Estimates, from a fitted model

Exercise 4. Use the fact that the ML-estimated Poisson's ratio of Cr23Mo6 is 0.38.
Exercise 4. Use the fact that the ML-estimated Poisson's ratio of CaCo1.46Fe0.54As2 is 0.25.